Source of all values: a machine-learned model estimating the named method's output, not calculations or measurements. Some random noise has been added.

The value we adopt for the ML-predicted HSE06 neutral complex binding energy of the nearest-neighbour configuration of one Cr atom in an interstitial position and C substituting for S in zinc-blende ZnS is 5.59 eV.
With ML-predicted r2SCAN, the segregation energy (final minus initial energy as the dopant leaves the semiconductor interior for the best interface site) for Sb occupying one Si site at the interface of SiGe(001) with an overlayer of HfSi (remark: an idealized interface) is -0.4 eV.
As for a pair of adjacent defects in SiGe, ordered as zinc blende (the real alloy is random) comprising Se occupying one Ge site and a single Cu atom replacing Ge, the neutral-state binding energy with ML-predicted HSE06 comes out at 1.5 eV.
When interstitial Cr at the boundary between Si(001) and a film of YGe (CrB type) (remark: an idealized interface) is treated with ML-predicted r2SCAN, the dopant segregation energy (best interface site relative to the semiconductor interior, negative if the interface is preferred) is -1.3 eV.
